# Predictions of a model fitted to DFT for materials that may not exist (not calculations)

ML-r2SCAN gives the orthorhombic CaCl2(010) surface (Pnma) a surface formation energy of 0.3 J/m2.